{"compound": "Cu2RhPdAl4", "space_group": "#166", "method": "ML-r²SCAN", "Debye temperature TD [K]": 418}
{"compound": "MgYSi4N7", "space_group": "#186", "method": "ML-r²SCAN", "Debye temperature TD [K]": 843}
{"compound": "SrYN2Ga4", "space_group": "#38", "method": "ML-r²SCAN", "Debye temperature TD [K]": 389}
{"compound": "Sr2Cr7Ge", "space_group": "#99", "method": "ML-r²SCAN", "Debye temperature TD [K]": 327}
{"compound": "Sc3Te4", "space_group": "P63/m", "method": "ML-r²SCAN+rVV10", "Debye temperature TD [K]": 236}
{"compound": "LaTi2Zr", "space_group": "Cmcm", "method": "ML-r²SCAN", "Debye temperature TD [K]": 249}
{"compound": "PaNiAg4", "space_group": "#5", "method": "ML-r²SCAN", "Debye temperature TD [K]": 222}
{"compound": "Nb10Sn6Pd", "space_group": "#162", "method": "ML-r²SCAN", "Debye temperature TD [K]": 350}